Calculated results with some random noise added

## 4H-SiC, vacancy–oxygen complex (V_Si–O_i)
approximate HSE06 hybrid DFT results
remark: v_Si–O_i(-2) can rearrange into a lower defect; v_Si–O_i can rearrange into a lower defect
(2-/1-) double acceptor level above the valence band: 2.74 eV